Sr3Ac3Cu3Ge2As4Se19 in #15
functional: ML-HSE06
ion-clamped dielectric constant: 7.67

manganese praseodymium molybdenum oxide Mn4Pr6MoO16 in #217, praseodymium-on-manganese antisite defect (Pr_Mn), in the growth that favours it most
functional: ML-r2SCAN with HSE06 band edges
remark: further charges may be stable
defect formation energy E^f for a mid-gap Fermi level: 1.13 eV

monolayer MoSe2 on 1T-TaS2
functional: ML-r2SCAN+rVV10
work of adhesion W_adh for rigid separation: 0.34 J/m²

lithium yttrium scandium sulfide Li2YScS4 in #10, (100) facet, from the bulk band edges
functional: ML-HSE06
IP: 6.10 eV

Sc8Ga2Si in C2/m, (100) surface
functional: ML-r2SCAN
r²SCAN adsorption energy of H: -1.23 eV

Mg2Ge3O8 in #212, neutral vacant germanium site (Va_Ge), Ge-rich
functional: ML-r2SCAN
E_f: 10.11 eV

zinc gallium nickel germanide ZnGaNi4Ge2 in #25
functional: ML-PBEsol
ρ(300 K): 10.3 μΩ-cm

tin platinum chloride Sn2PtCl6 in #164
functional: ML-r2SCAN+rVV10
effective mass of electrons: 1.16 m_0

Li3TaIn4 in P-43m, Sn on In's site
functional: ML-r2SCAN+rVV10 with HSE06 band edges
remark: further charges may be stable
ε(+/0) − Ev: 0.60 eV

Fe(110) on ZnO(10−10) (wurtzite structure)
functional: ML-r2SCAN+rVV10 with HSE06 band edges
n-type Schottky barrier: -0.05 eV

calcium silver silicide CaAgSi2 in #62, neutral vacant calcium site (Va_Ca), Ca-rich
functional: ML-r2SCAN
E_f: 3.14 eV

CsYIn2I6 in R3
functional: ML-r2SCAN+rVV10
effective mass of electrons: 2.04 m_0

Zr2MgNi2 in P4/mbm, (211) surface
functional: ML-RPBE
ΔE_OH* (RPBE): -1.85 eV

glassy Ge42Si3F55
functional: ML-r2SCAN+D3
remark: a learned potential made the glass
estimated electronic band gap ignoring tail states: 2.53 eV

glassy Sn7Sb17Se76
functional: ML-r2SCAN+rVV10
remark: a learned potential made the glass
Young's modulus of elasticity: 17.4 GPa

Ge3Si in P-4m2, interstitial O
functional: an ML model of the study of a defect (r2SCAN, against HSE06's band edges)
remark: further charges may be stable
ΔEf of the defect at midgap under optimal growth conditions for its formation: 2.27 eV

tin (101)/copper aluminum disulfide (110)
functional: ML-r2SCAN+rVV10
remark: this method failed a lab check
separation work: 0.57 J/m²

potassium cobalt selenide KCo5Se8 in #12, (101) facet, from the bulk band edges
functional: ML-r2SCAN
IP: 4.61 eV

sodium aluminum oxide NaAlO2 in #141
functional: ML-r2SCAN
effective mass of electrons: 0.41 m_0

glassy Ge18Si28Se37S17
functional: ML-r2SCAN+D3
remark: a learned potential made the glass
estimated electronic band gap ignoring tail states: 1.89 eV

scandium palladium carbide Sc6PdC4 in #63
functional: ML-r2SCAN
estimated VBM–CBM gap: 0.00 eV

silver mercury gallium sulfide AgHg2GaS4 in #121, neutral vacant silver site (Va_Ag), Ag-rich
functional: ML-r2SCAN
E_f: 1.07 eV

Ag4Mo2Pd3PbS6O32 in #8
functional: ML-r2SCAN
estimated VBM–CBM gap: 0.89 eV

Si2N3H in P-3
functional: ML-r2SCAN
estimated VBM–CBM gap: 5.53 eV

ordered CuTe0.5Se0.5 in #6, (011) facet
functional: ML-r2SCAN+rVV10
specific surface energy: 0.40 J/m²

glassy (SiO2)0.48(HfO2)0.37(TiO2)0.15
functional: ML-r2SCAN+rVV10
remark: a learned potential made the glass
Young's modulus of elasticity: 88 GPa

gold (111) contact to zinc gallate (111)
functional: ML-r2SCAN+rVV10 with HSE06 band edges
remark: this method failed a lab check
n-type Schottky barrier: 2.23 eV

GaAs1−xSbx (x = 0.9375)/InxGa1−xAs (x = 0.875) interface grown on GaP(001)
functional: ML-HSE06 + SOC
remark: this method failed a lab check
ΔEv (first layer relative to the second layer): 0.82 eV

glassy Hf0.79Si0.21O0.444N1.037
functional: ML-r2SCAN+rVV10
remark: a learned potential made the glass
per-atom formation energy: -2.15 eV/atom

La5Au2 intermetallic in #15
functional: ML-r2SCAN
plasma energy: 1.81 eV

barium cobalt fluoride BaCoF5 in #15
functional: ML-HSE06
ion-clamped dielectric constant: 2.33

amorphous Sn35Te30Se35
functional: ML-r2SCAN+rVV10
remark: a learned potential made the glass
mass density: 5.57 g/cc